Machine-learning estimates, not calculations

4H-SiC, beryllium–chlorine complex (Be_C–Cl_C)
functional: ML-predicted HSE06
binding energy (positive if they attract) (Be_C(-2) + Cl_C(+2) → Be_C–Cl_C(0)): 2.23 eV

Mo in Im-3m, N migration by the vacancy mechanism, bcc, on Mo's site, paired with a vacancy of Mo
functional: surrogate r2SCAN
migration barrier: 1.48 eV

corundum Al2O3, interstitial nickel diffusion, charge state +3
functional: estimated HSE06
migration barrier: 3.2 eV

rutile GeO2, chlorine–fluorine complex (Cl_i–F_i)
functional: ML-estimated HSE06
remark: shallow levels aren't counted
transition level above valence band (0/-2): 3.4 eV

HfZrO4 in Pc, vacancy of Hf next to interstitial O, an ordered alloy
functional: surrogate HSE06
binding energy (positive if they attract) (v_Hf(-4) + O_i(0) → v_Hf–O_i(-4)): 1.29 eV

Si-I, potassium–oxygen complex (K_Si–O_i)
functional: ML-estimated HSE06
binding energy (positive if they attract) (K_Si(-1) + O_i(0) → K_Si–O_i(-1)): 1.02 eV

wurtzite GaN, lanthanum–rhenium complex (La_Ga–Re_Ga)
functional: surrogate HSE06
binding energy (positive if they attract) (La_Ga(0) + Re_Ga(0) → La_Ga–Re_Ga(0)): 0.32 eV

zinc-blende GaAs, lithium–sodium complex (Li_Ga–Na_i)
functional: surrogate HSE06
binding energy (positive if they attract) (Li_Ga(-2) + Na_i(+1) → Li_Ga–Na_i(-1)): 0.89 eV

ferroelectric orthorhombic HfO2, iron–nitrogen complex (Fe_Hf–N_O)
functional: surrogate HSE06
binding energy (positive if they attract) (Fe_Hf(-1) + N_O(0) → Fe_Hf–N_O(-1)): 0.47 eV

zinc-blende GaP, yttrium–carbon complex (Y_Ga–C_i)
functional: ML-estimated HSE06
remark: shallow levels aren't counted
transition level above valence band (-1/-2): 1.72 eV

bixbyite Y2O3, interstitial sulfur diffusion, charge state +2
functional: ML-estimated HSE06
migration barrier: 1.75 eV

zinc-blende CdTe in F-43m, interstitial Co next to interstitial vanadium (V, which isn't a vacancy)
functional: ML-HSE06
remark: shallow levels aren't counted
transition level above valence band (+3/+2): 0.08 eV

monoclinic Ga2O3, strontium–vacancy complex (Sr_Ga–V_Ga)
functional: ML-HSE06
binding energy (positive if they attract) (Sr_Ga(-1) + v_Ga(0) → Sr_Ga–v_Ga(-1)): 1.41 eV

ZnTe in F-43m, Ga on Zn's site next to interstitial Zn
functional: surrogate HSE06
binding energy (positive if they attract) (Ga_Zn(-1) + Zn_i(0) → Ga_Zn–Zn_i(-1)): 0.56 eV

Si2N2O in No. 36, sulfur–strontium complex (S_N–Sr_Si)
functional: estimated HSE06
binding energy (positive if they attract) (S_N(+1) + Sr_Si(+1) → S_N–Sr_Si(+2)): 0.69 eV

zinc-blende SiGe, arsenic–chromium complex (As_Si–Cr_Si), long-range-ordered alloy
functional: estimated HSE06
remark: shallow levels aren't counted
transition level below conduction band (+1/0): 0.47 eV

2H-AlN, silicon–strontium complex (Si_Al–Sr_Al)
functional: ML-HSE06
remark: shallow levels aren't counted
transition level above valence band (+1/0): 0.87 eV

wurtzite BeO in No. 186, copper–nitrogen complex (Cu_i–N_i)
functional: ML-HSE06
binding energy (positive if they attract) (Cu_i(+2) + N_i(+1) → Cu_i–N_i(+3)): -1.19 eV

cubic Sc2O3, magnesium–phosphorus complex (Mg_Sc–P_Sc)
functional: estimated HSE06
binding energy (positive if they attract) (Mg_Sc(-1) + P_Sc(0) → Mg_Sc–P_Sc(-1)): 0.26 eV

zinc-blende AlAs, interstitial molybdenum diffusion, charge state 0
functional: ML-predicted HSE06
migration barrier: 1.55 eV

monoclinic ZrO2 in P21/c, B on Zr's site next to La on Zr's site
functional: surrogate HSE06
remark: shallow levels aren't counted
transition level below conduction band (0/-1): 3.73 eV

cubic BAs, aluminum–vacancy complex (Al_B–V_As)
functional: ML-HSE06
binding energy (positive if they attract) (Al_B(0) + v_As(-1) → Al_B–v_As(-1)): 1.45 eV

A-La2O3, carbon–calcium complex (C_O–Ca_La)
functional: ML-predicted HSE06
binding energy (positive if they attract) (C_O(0) + Ca_La(-1) → C_O–Ca_La(-1)): 0.24 eV

zinc-blende GaSb in No. 216, defect pair of a gallium-on-antimony antisite and a vanadium interstitial defect
functional: ML-predicted HSE06
binding energy (positive if they attract) (Ga_Sb(-2) + vanadium_i(+1) → Ga_Sb–vanadium_i(-1)): 0.94 eV

wurtzite ZnO, fluorine–nickel complex (F_i–Ni_i)
functional: estimated HSE06
binding energy (positive if they attract) (F_i(-1) + Ni_i(+1) → F_i–Ni_i(0)): 0.8 eV

alpha-quartz SiO2 in No. 154, barium–phosphorus complex (Ba_Si–P_Si)
functional: estimated HSE06
binding energy (positive if they attract) (Ba_Si(0) + P_Si(+1) → Ba_Si–P_Si(+1)): 1.26 eV

zircon (ZrSiO4), silver–vacancy complex (Ag_Zr–V_O)
functional: ML-estimated HSE06
remark: shallow levels aren't counted
transition level above valence band (0/-1): 1.52 eV

diamond-cubic Ge in Fd-3m, Te on Ge's site next to interstitial H
functional: ML-estimated HSE06
binding energy (positive if they attract) (Te_Ge(+2) + H_i(-1) → Te_Ge–H_i(+1)): 1.3 eV

zinc-blende BN, interstitial gold diffusion, charge state -1
functional: estimated r2SCAN
migration barrier: 2.14 eV